Neural-network predictions for materials that may not exist (not calculations)

Q: What does ML-r2SCAN+rVV10 with HSE06 band edges give for tetragonal AlInP2(100) [zincblende (110)] on top of tetragonal SnO2(100), fit 2?
A: The ΔEc (AlInP2 relative to SnO2) is 1.92 eV.

Q: What does ML-r²SCAN give for NaAl5S8 (C2/m)?
A: The atomisation energy per atom is 4.33 eV per atom.

Task: estimate the ML-r2SCAN+rVV10 result for Sr3Ti4Cu3I4O12 (C2/m, no. 12).
Answer: separation between the lowest conduction band and the next one of the same spin 0.08 eV

Q: What does ML-r²SCAN give for Sr2Fe4GaSi3 (P-4m2, no. 115)?
A: The atomisation energy per atom is 4.12 eV per atom.